Values estimated by a neural network for known or invented materials.

With ML-r2SCAN, we obtain for Pd2C3S4 in Cm a plasma frequency of 1.51 eV. Calculations on Ba2La7 in P-31m with ML-r2SCAN yield a plasma frequency of 2.04 eV. Calculations on Ca12Ag6As in Im-3 with ML-r2SCAN yield a plasma frequency of 2.15 eV. Calculations on ordered ScSb0.5P0.5 in P6_3/mmc with ML-r2SCAN yield a plasma frequency of 2.82 eV. Calculations on CaTb2Sb3 in P-3m1 with ML-r2SCAN yield a plasma energy ħω_p (r2SCAN) of 3.14 eV. Calculations on SrIn2Ni3 in P4/mmm with ML-r2SCAN yield a plasma frequency of 4.62 eV. Calculations on Ti3Pt2Zn in Pmma with ML-r2SCAN yield a plasma frequency of 3.04 eV. Calculations on Pd15NiMg4 in P4/mmm with ML-r2SCAN yield a plasma frequency of 4.28 eV. With ML-r2SCAN, we obtain for TaFe2Pd9 in P4/mmm a plasma frequency of 2.74 eV. With ML-r2SCAN, we obtain for Sr6MgLa2 in C2/m a plasma frequency of 1.50 eV. With ML-r2SCAN, we obtain for Y12In3Mn in P312 a plasma frequency of 1.50 eV. Calculations on TaMnCu6 in Fm-3m with ML-r2SCAN yield a plasma frequency of 3.55 eV. With ML-r2SCAN, we obtain for TiTaPt2 in Cmmm a plasma frequency of 5.67 eV. Calculations on MoAgZn2 in P4/mmm with ML-r2SCAN yield a plasma frequency of 5.17 eV. Calculations on AgIn4Sb in I422 with ML-r2SCAN yield a plasma frequency of 5.78 eV. Calculations on NiMgSe2 in P6_3/mmc with ML-r2SCAN yield a plasma frequency of 1.64 eV.